Estimates, from a fitted model

For each compound: ML-estimated lattice constant a [Å]; ML-estimated highest Γ-point phonon frequency [cm⁻¹]; ML-estimated ΔH_f [eV per atom]; ML-estimated Young's modulus E [gigapascals]; ML-estimated volume per atom V₀ [Å³]
Eu₂Pb₂O₇ (Fd-3m) 10.92 643 -2.2 174 14.10
Mg₂Ge₀.₉₅P₀.₀₅ (Fm-3m) 6.57 271 -0.36 101 21.6
SmEr (R-3m) 3.636 123 -0.05 57 31.7
Ca(BZr)2 (P4/mbm) 5.686 544 -0.53 148 17.67
HSn2 (I41/amd) 5.372 795 0.08 41.3 21.0
Ni9Te5Ba6O30 (P6322) 5.360 738 -1.8 115 13.76
Nd₃GaNiO₇ (P6₃) 7.92 719 -3.0 157 13.23
Mg₆Ag₁₆Al₇ (Fm-3m) 7.53 269 -0.16 88 17.07
Cu2I3C3Br2N3 (P63mc) 6.84 1955 0.11 19.7 25.4
Al₀.₇As₀.₃Ag₃ (Pm-3m) 6.89 230 -0.05 86 16.81
RbIBr2 (R-3m) 6.51 187 -1.1 12.4 37.9
RbNdS₄ (P4/nbm) 6.40 436 -1.5 52 25.9
La₀.₀₄Ce₀.₉₆S₁.₉₅₅ (Fm-3m) 7.24 330 -2.2 97 22.8
CuTiH2O4 (R-3) 5.880 2415 -1.8 114 9.47
Ba9LiO28P7Zn (R3c) 9.99 1120 -3.1 87 14.83
Ba₄GdMn₃O₁₂ (R-3m) 5.688 729 -2.8 135 13.98